Calculated results with some random noise added

We ran approximate HSE06 on H at an interstitial site in ferroelectric orthorhombic HfO2 and found that its (+/-) charge transition level above the VBM is 4.01 eV.